Estimated by a model fitted to DFT

Within ML-r2SCAN, diffusion of interstitial indium in polar orthorhombic HfO2 (q = +3) is found to have a migration barrier of 2.21 eV.